# Approximate values from a learned model for known or invented materials

With ML-r2SCAN+U, we obtain for triclinic Fe6SeF11 [P1, #1] a distance to the next valence band of its spin of 0.291 eV.